Estimated by a model fitted to DFT

Calculations on a Nb3S4(10-10) (P63/m)/La(0001) (P63/mmc) junction with ML-estimated r²SCAN+rVV10 yield a work of interfacial separation of 2.22 J m⁻².
Calculations on an AuSn(10-10) (P63/mmc)/Zr(0001) (P63/mmc) junction with ML-estimated r²SCAN+rVV10 yield a work of interfacial separation of 2.89 J m⁻².
Calculations on the Sn(100)/MgB-terminated MgB2(10−14) interface with ML-estimated r²SCAN+rVV10 (remark: this method has passed no lab check, and failed one on pairs that react) yield a work of separation (WoS) of 1.52 J m⁻².
With ML-estimated r²SCAN+rVV10, we obtain for a CaTiO3(001) (Pnma)/SrTa2O6(100) (Pnma) junction a work of interfacial separation of 2.26 J m⁻².
Calculations on an Ag(100) (Fm-3m)/CsAu(110) (Pm-3m) junction with ML-estimated r²SCAN+rVV10 (remark: this method failed a lab check: work of separation) yield a work of interfacial separation of 0.99 J m⁻².
With ML-estimated r²SCAN+rVV10, we obtain for a Ta2Ni(110) (I4/mcm)/PaN(100) (Fm-3m) junction a work of interfacial separation of 3.46 J m⁻².
Calculations on a NaNO3(10-14) (R-3c)/CdP2(100) (Pna21) junction with ML-estimated r²SCAN+rVV10 yield a work of interfacial separation of 0.41 J m⁻².
Calculations on a KPrTe2(10-14) (R-3m)/SrCaGe(100) (Pnma) junction with ML-estimated r²SCAN+rVV10 yield a work of interfacial separation of 0.69 J m⁻².